a La3W2N6(001) slab (No. 139) was studied in ML-r²SCAN, where its surface formation energy equals 1.09 J m-2.

Within ML-GGA-PBEsol, an Y2Au3Si2(111) slab (No. 10) is found to have a surface formation energy of 1.21 J m-2.

a Zr5Ta4C5P4(10-17) slab (No. 146) was studied in ML-r²SCAN, where its surface formation energy equals 1.85 J m-2.

a KCrSnSe4(101) slab (No. 6) was studied in ML-r2SCAN+rVV10, where its surface formation energy equals 0.42 J m-2.